Surrogate-model predictions

Ru5Si3(110) [Pbam]/SmSF(001) [P4/nmm] stack by ML-estimated r2SCAN+rVV10 (remark: this method failed a lab check: work of separation) => ideal work of separation (W_sep) 1.97 J m-2
TbAs(100) [Fm-3m]/KO(010) [Cmce] stack by ML-estimated r2SCAN+rVV10 (remark: this method failed a lab check: work of separation) => ideal work of separation (W_sep) 0.73 J m-2
P63/mmc RhTe(10-10) on R-3m Ti5Al2C3(0001) by ML-estimated r2SCAN+rVV10 => ideal work of separation (W_sep) 3.39 J m-2
BaSnO3(100) [Pm-3m]/RbCaF3(100) [Pm-3m] stack by ML-estimated r2SCAN+rVV10 => ideal work of separation (W_sep) 1.05 J m-2
Pm-3m BaMoO3(100) on Pm-3n Mo3Si(110) by ML-estimated r2SCAN+rVV10 => ideal work of separation (W_sep) 3.51 J m-2
VIr3(100) [Pm-3m]/MoS2(0001) [P63/mmc] stack by ML-estimated r2SCAN+rVV10 (remark: this method failed a lab check: work of separation) => ideal work of separation (W_sep) 2.18 J m-2
RuAl(100) [Pm-3m]/OsP2(010) [Pnnm] stack by ML-estimated r2SCAN+rVV10 (remark: this method failed a lab check: work of separation) => ideal work of separation (W_sep) 4.72 J m-2
KBr(100) [Fm-3m]/CaMg2Bi2(10-11) [P-3m1] stack by ML-estimated r2SCAN+rVV10 => ideal work of separation (W_sep) 0.34 J m-2
NaErS2(10-14) [R-3m]/NdScO3(001) [Pnma] stack by ML-estimated r2SCAN+rVV10 => ideal work of separation (W_sep) 1.09 J m-2
LaPd3(100) [Pm-3m]/Sn(110) [I41/amd] stack by ML-estimated r2SCAN+rVV10 => ideal work of separation (W_sep) 2.88 J m-2
GaAs(110) [F-43m]/TiCoSb(100) [F-43m] stack by ML-estimated r2SCAN+rVV10 => ideal work of separation (W_sep) 1.45 J m-2
P-3m1 Ce2N2Se(01-11) on Pna21 MgSiN2(100) by ML-estimated r2SCAN+rVV10 => ideal work of separation (W_sep) 1.44 J m-2